Output of a DFT surrogate for known or invented materials (not calculations):

[ML-RPBE] MoSc6As2(11-20) slab in P-62m: RPBE E_ad(CH3) = -0.15 eV